# Values estimated by a neural network for possibly hypothetical materials (not first-principles results)

We ran ML-r²SCAN on K3Gd3P9H3PbO31 (space group Cm) and found that its conduction-band Fröhlich electron–phonon coupling constant is 16.3. We ran ML-r²SCAN on tetragonal LaTbO$_{2}$Te (space group I4mm) and found that its conduction-band Fröhlich electron–phonon coupling constant is 3.45. We ran ML-r2SCAN+rVV10 and r2SCAN on monoclinic Na$_{4}$CdIn$_{2}$Sn$_{2}$Br$_{12}$ (space group P2$_{1}$) and found that its conduction-band Fröhlich electron–phonon coupling constant is 4.6. When tetragonal Tl$_{5}$Se$_{2}$F (space group I4/mcm) is calculated with ML-r2SCAN+rVV10 and r2SCAN, the conduction-band Fröhlich electron–phonon coupling constant is 0.85. When La2O(GeN2)2 (space group C2/c) is calculated with ML-r²SCAN, the conduction-band Fröhlich electron–phonon coupling constant is 1.86. We ran ML-r²SCAN on triclinic RbLa$_{3}$VMoO$_{8}$ (space group P-1) and found that its conduction-band Fröhlich electron–phonon coupling constant is 3.8. We ran ML-r²SCAN on orthorhombic AlMg$_{2}$NbN$_{4}$ (space group Pmn2$_{1}$) and found that its conduction-band Fröhlich electron–phonon coupling constant is 1.43. We ran ML-r²SCAN on SmBi2O4Br (space group P4/mmm) and found that its conduction-band Fröhlich electron–phonon coupling constant is 1.40. When monoclinic Cs$_{9}$Li$_{3}$V$_{3}$AsO$_{16}$ (space group C2) is calculated with ML-r²SCAN, the conduction-band Fröhlich electron–phonon coupling constant is 8.2. When tetragonal RaCdPF (space group P4/nmm) is calculated with ML-r²SCAN, the conduction-band Fröhlich electron–phonon coupling constant is 1.19. When rhombohedral NaLi$_{2}$ScIn$_{2}$Cl$_{9}$ (space group R-3) is calculated with ML-r2SCAN+rVV10 and r2SCAN, the conduction-band Fröhlich electron–phonon coupling constant is 10.2. We ran ML-r²SCAN on CaSe2O7 (space group P-1) and found that its conduction-band Fröhlich electron–phonon coupling constant is 3.51. When Na6Ag9Se2S3Br5 (space group P4/nmm) is calculated with ML-r²SCAN, the conduction-band Fröhlich electron–phonon coupling constant is 1.59. We ran ML-r2SCAN+rVV10 and r2SCAN on orthorhombic BaAu$_{3}$GaS$_{4}$ (space group Pna2$_{1}$) and found that its conduction-band Fröhlich electron–phonon coupling constant is 1.29. We ran ML-r²SCAN on monoclinic KBa$_{4}$Na$_{3}$La$_{4}$O$_{12}$ (space group P2$_{1}$/m) and found that its conduction-band Fröhlich electron–phonon coupling constant is 3.60. We ran ML-r²SCAN on Cs4Tl6Zn2Cd3Se10O30 (space group R-3m) and found that its conduction-band Fröhlich electron–phonon coupling constant is 4.9. We ran ML-r²SCAN on BeZn4CuNiO7 (space group P-1) and found that its conduction-band Fröhlich electron–phonon coupling constant is 2.77. When tetragonal Ti$_{3}$Ni$_{4}$Bi$_{4}$ (space group I-42m) is calculated with ML-r²SCAN, the conduction-band Fröhlich electron–phonon coupling constant is 0.178. When orthorhombic BaMg$_{2}$S$_{3}$ (space group Immm) is calculated with ML-r²SCAN, the conduction-band Fröhlich electron–phonon coupling constant is 2.00. We ran ML-r2SCAN+rVV10 and r2SCAN on tetragonal Hg$_{2}$SiS$_{4}$ (space group I-42m) and found that its conduction-band Fröhlich electron–phonon coupling constant is 1.12. We ran ML-r²SCAN on hexagonal AgYO$_{2}$ (space group P6$_{3}$/mmc) and found that its conduction-band Fröhlich electron–phonon coupling constant is 1.50. When Na1 O12 P4 Y1 (space group C2/c, monoclinic) is calculated with ML-r²SCAN, the conduction-band Fröhlich electron–phonon coupling constant is 2.62. When trigonal ZnSbPO$_{6}$ (space group P-31c) is calculated with ML-r²SCAN, the conduction-band Fröhlich electron–phonon coupling constant is 1.71. We ran ML-r²SCAN on monoclinic SrCd$_{3}$Ti$_{4}$O$_{12}$ (space group Pm) and found that its conduction-band Fröhlich electron–phonon coupling constant is 2.23. When CaCd2SeS2 (space group Cmc21) is calculated with ML-r2SCAN+rVV10 and r2SCAN, the conduction-band Fröhlich electron–phonon coupling constant is 0.88. When monoclinic MgZnSe$_{2}$ (space group Cc) is calculated with ML-r²SCAN, the conduction-band Fröhlich electron–phonon coupling constant is 0.56. When trigonal Sr$_{5}$As$_{4}$O$_{15}$ (space group P-3c1) is calculated with ML-r²SCAN, the conduction-band Fröhlich electron–phonon coupling constant is 3.20. When monoclinic Ba$_{2}$TiO$_{4}$ is calculated with ML-r²SCAN, the conduction-band Fröhlich electron–phonon coupling constant is 4.0. When orthorhombic LiBaNpTe$_{3}$ (space group Pca2$_{1}$) is calculated with ML-r2SCAN+rVV10 and r2SCAN, the conduction-band Fröhlich electron–phonon coupling constant is 1.40. When Sc2Ge2O7 (space group C2/m) is calculated with ML-r²SCAN, the conduction-band Fröhlich electron–phonon coupling constant is 3.73. When monoclinic Y$_{17}$Bi$_{3}$HF$_{59}$ (space group Pm) is calculated with ML-r²SCAN, the conduction-band Fröhlich electron–phonon coupling constant is 11.5. When Li3LaAs2 (space group P63mc) is calculated with ML-r2SCAN+rVV10 and r2SCAN, the conduction-band Fröhlich electron–phonon coupling constant is 0.99.